These calculated values have been blurred a little, so none is exact

At the approximate HSE06 level, Ti replacing a Hf atom paired with an O interstitial in polar orthorhombic HfO2 (remark: the host may rearrange around O_i(+2)) shows an energy released by the reaction Ti_Hf(0) + O_i(+2) → Ti_Hf–O_i(+2) of 0.84 eV.